ML estimates for real and hypothetical materials (not first-principles results).

Crystal, Space group, System, Method, Result
Y3CuZn, "Pmmn, #59", -, ML-DFT-r2SCAN, imaginary part of the dielectric constant due to interband transitions at 0.75 eV 45
Bi2GeO4, "Pnma, #62", "(102) surface, from the bulk band edges", ML-DFT-r2SCAN, electron affinity (EA) 3.0 eV
K2ScBr5, "Pnma, #62", neutral V_Br defect, ML-r2SCAN+rVV10, vacancy-induced Δμ_tot 0.99 Bohr magnetons
MnGa2TeS3, "Pm, #6", -, ML-DFT-HSE06, n_max − n_min 0.12
CaRu2Sb, "Pmmm, #47", -, ML-DFT-r2SCAN, Drude plasma energy (maximum over directions) 5.6 eV
SrAuZn11, "C2/m, #12", -, ML-DFT-r2SCAN, lowest plasmon frequency 12 eV
bismuth chromite (BiCrO3), "P2_1/c, #14", -, ML-r2SCAN+rVV10, energy by which FM order is favored over the best competing order -30 meV per magnetic atom
MgBi2Te4, "R-3m, #166", -, ML-r2SCAN+rVV10 shifted to the HSE06 gap, lowest photon energy with direct absorption coefficient α_dir ≥ 1 μm⁻¹ 1.3 eV
BaSnS2, P21/c, -, ML-r2SCAN+rVV10, me* along c 0.5 m₀
Y10FeGa3, "P6_3/mmc, #194", -, ML-DFT-r2SCAN, stiffness matrix element C44 27 GPa
Bi2CoGaO6, C2/c, at 300 K, ML-r2SCAN+U, median mean free path of heat carriers 20 nm
ScNi2Si, "Fm-3m, #225", -, ML-DFT-r2SCAN, wavelength of the reflectance dip 464 nm
C20H32Ag2N6O6As2, P-1, -, ML-r2SCAN with spin–orbit coupling, r²SCAN energy gap with spin-orbit interaction 3.1 eV
Bi4S4ICl3, "P4mm, #99", -, ML-r2SCAN with spin–orbit coupling, spin-splitting strength α in the conduction band 0.406 eV Å
Cd2SeF2, "I4/mmm, #139", -, ML-r2SCAN with spin–orbit coupling, spin-splitting strength α in the conduction band 0.000 eV Å
BaCaZnF6, "Imma, #74", -, ML-DFT-r2SCAN, electron DOS mass mde 0.6 m₀